These calculated values have been blurred a little, so none is exact

Cu$_2$O (cuprous oxide) (space group #224), migration of the chromium interstitial, cuprite, 1+ charge state, unpaired electrons: 5 / approximate r2SCAN meta-GGA (remark: The search reached its limit of time before it had tried every likely hop, so a lower path is likelier than usual; In HSE06, in the smaller cell, the end of a hop relaxed to below the form that HSE06's barrier counts from, so that barrier may be too low by about 0.2 eV) / E$_{mig}$ for 3D diffusion: 1.04 eV
MgO (space group Fm-3m), Li migration by the vacancy mechanism, rock-salt, on Mg's site, paired with a vacancy of Mg, charge -3 / approximate r2SCAN meta-GGA (remark: The guest and the vacancy have formal charges of one sign, so they may repel, and be kept together only by the definition) / E$_{mig}$ for 3D diffusion: 2.02 eV
HfO$_2$ (hafnium oxide) (space group #29), migration of the sodium interstitial, polar orthorhombic, 1+ charge state / approximate HSE06 hybrid DFT (remark: 2 of the search's elastic bands or relaxations gave no result, which could hide a lower path) / [0 0 1] migration barrier: 1.92 eV
CaF$_2$ (calcium fluoride) (space group #225), migration of the O$_\text{F}$–V$_\text{F}$ pair, fluorite-type, neutral charge state / approximate r2SCAN meta-GGA / E$_{mig}$ for 3D diffusion: 1.12 eV